Estimates from a network trained on simulations for known or invented materials:

tetragonal AgBi2F11 (P4/mmm, #123); ML-r2SCAN meta-GGA; 450 nm reflectance 11.6 %
monoclinic PdAgAl2 (P2/m, #10); ML-r2SCAN meta-GGA; 450 nm reflectance 57.0 %
rhombohedral Ta3Ti3Se4 (R-3m, #166); ML-r2SCAN meta-GGA; 450 nm reflectance 42.6 %
orthorhombic Co5Cu2Al (Pbam, #55); ML-r2SCAN meta-GGA; 450 nm reflectance 56.3 %
hexagonal SrAgZnCo2 (P-6m2, #187); ML-r2SCAN meta-GGA; 450 nm reflectance 53.5 %
Sc2Al7Si7 (Pm); ML-r2SCAN meta-GGA; 450 nm reflectance 58.6 %
orthorhombic La12MgSi5 (Amm2, #38); ML-r2SCAN meta-GGA; 450 nm reflectance 55.2 %
tetragonal Sr2Mg3Zn4Ni (P-4m2, #115); ML-r2SCAN meta-GGA; 450 nm reflectance 63.6 %
orthorhombic LiPr4Ga12 (Pbcn, #60); ML-r2SCAN meta-GGA; 450 nm reflectance 60.2 %
tetragonal La4MnCrFe4 (I4/mmm, #139); ML-r2SCAN meta-GGA; 450 nm reflectance 55.7 %
Mg3Ni9GeN2 (P-3m1); ML-r2SCAN meta-GGA; 450 nm reflectance 41.5 %
tetragonal ordered AlGe0.5Sn1.5 (I4_1/amd, #141); ML-r2SCAN meta-GGA; 450 nm reflectance 63.6 %
Al10Si5Ge3Au6 (P4/nmm); ML-r2SCAN meta-GGA; 450 nm reflectance 56.5 %
YNiAs (P-62m); ML-r2SCAN meta-GGA; 450 nm reflectance 41.6 %
hexagonal Y5As4Pd2F9 (P6_3/m, #176); ML-r²SCAN+rVV10; 450 nm reflectance 29.4 %
hexagonal Ti4MnC3 (P6_3/mmc, #194); ML-r2SCAN meta-GGA; 450 nm reflectance 47.7 %
orthorhombic La3Mg2Zn2Rh14Au3 (Pccm, #49); ML-r2SCAN meta-GGA; 450 nm reflectance 57.2 %
orthorhombic Ti5MoIn6 (Immm, #71); ML-r2SCAN meta-GGA; 450 nm reflectance 46.8 %
tetragonal Nb3Au4In (P4/mmm, #123); ML-r2SCAN meta-GGA; 450 nm reflectance 51.6 %
orthorhombic La2Hf2Ir3B4 (Fmmm, #69); ML-r2SCAN meta-GGA; 450 nm reflectance 44.2 %
tetragonal Sr2Pd3PtSi4 (P-4m2, #115); ML-r2SCAN meta-GGA; 450 nm reflectance 48.5 %
orthorhombic Si3Ga2Al (Pmmn, #59); ML-r2SCAN meta-GGA; 450 nm reflectance 57.4 %
rhombohedral Sc2Ru3Cu (R-3m, #166); ML-r2SCAN meta-GGA; 450 nm reflectance 63.4 %
monoclinic La4Al5Cu6Sb2Pd2 (P2_1/m, #11); ML-r2SCAN meta-GGA; 450 nm reflectance 46.9 %